Rough figures, taken from calculations and perturbed at random.

The approximate r²SCAN+rVV10 with HSE06 band edges value of the E_v(YNiBi) - E_v(SiC) for an YNiBi(110) (F-43m)/SiC(110) (F-43m) stack is about 1.5 eV.
The E_v(GeO2) - E_v(Te2SO7) obtained with approximate r²SCAN+rVV10 with HSE06 band edges for P42/mnm GeO2(100) on Pmn21 Te2SO7(010) is 1.09 eV.
Going by approximate r²SCAN+rVV10 with HSE06 band edges, the E_v(As2Te3) - E_v(AgInTe2) for C2/m As2Te3(001) on I-42d AgInTe2(110) should be about -0.15 eV.
Property: E_v(AuBr) - E_v(GeO2); system: P42/ncm AuBr(001) on P42/mnm GeO2(100); approximate r²SCAN+rVV10 with HSE06 band edges value: 3.87 eV.
Our approximate r²SCAN+rVV10 with HSE06 band edges estimate of the E_v(CuGaSe2) - E_v(Ba2ZnN2) for a CuGaSe2(101) (I-42d)/Ba2ZnN2(110) (I4/mmm) stack is -0.1 eV.
The approximate r²SCAN+rVV10 with HSE06 band edges prediction for the E_v(InGaSb2) - E_v(CrSi2) of an InGaSb2(100) (P-4m2) [zincblende (110)]/CrSi2(10-10) (P6222) stack is about -0.2 eV.
When a CaPtO3(110) (Cmcm)/GdAlO3(100) (Pnma) stack (remark: 4f levels left out) is treated with approximate r²SCAN+rVV10 with HSE06 band edges, the E_v(CaPtO3) - E_v(GdAlO3) is about 1.27 eV.
Using approximate r²SCAN+rVV10 with HSE06 band edges, we find that the E_v(GaSb) - E_v(GdInO3) for F-43m GaSb(100) on P63cm GdInO3(10-10) (remark: 4f levels left out) is about 2.92 eV.
Here the E_v(ZrSiO4) - E_v(La2O3) for I41/amd ZrSiO4(100) on P-3m1 La2O3(0001) is given by approximate r²SCAN+rVV10 with HSE06 band edges as about -1.28 eV.
If approximate r²SCAN+rVV10 with HSE06 band edges is used for a Cu2ZnGeS4(001) (I-42m)/Cs2PbCl6(100) (Fm-3m) stack, the resulting E_v(Cu2ZnGeS4) - E_v(Cs2PbCl6) is about 1.76 eV.
The E_v(AlGaN2) - E_v(AlInN2) that approximate r²SCAN+rVV10 with HSE06 band edges assigns to an AlGaN2(100) (Pmc21) [wurtzite (11-20)]/AlInN2(010) (Pmc21) [wurtzite (10-10)] stack is about -0.63 eV.
The approximate r²SCAN+rVV10 with HSE06 band edges E_v(MgF2) - E_v(CdS) for P42/mnm MgF2(110) on F-43m CdS(110) is about -5.12 eV.
Approximate r²SCAN+rVV10 with HSE06 band edges | a BaSe(100) (Fm-3m)/KPrTe2(10-14) (R-3m) stack (remark: 4f levels left out) | E_v(BaSe) - E_v(KPrTe2) | about -1.25 eV
Density functional theory with approximate r²SCAN+rVV10 with HSE06 band edges puts the E_v(Ba3As14) - E_v(CdBr2) for a Ba3As14(010) (P21/c)/CdBr2(0001) (P63mc) [4H polytype] stack at 3.27 eV.
Turning to a Ba3P4(100) (Fdd2)/SrIn2O4(100) (Pnma) stack, the approximate r²SCAN+rVV10 with HSE06 band edges E_v(Ba3P4) - E_v(SrIn2O4) amounts to about 1.92 eV.
When a SrZrO3(010) (Pnma)/CdSe(110) (F-43m) stack is treated with approximate r²SCAN+rVV10 with HSE06 band edges, the E_v(SrZrO3) - E_v(CdSe) is -2.34 eV.
